These calculated values have been blurred a little, so none is exact

approximate HSE06 gives a H_i interstitial beside the O vacancy in rock-salt MgO (remark: the atom fills the vacancy) a transition level above valence band (+3/+1) of 0.66 eV.
approximate HSE06 predicts that a nearest-neighbor pair of a N_O substitution and substitutional Al on the Si sublattice in alpha-quartz SiO2 in P3221 has a 0/-1 ionization level above the VBM of 3.25 eV.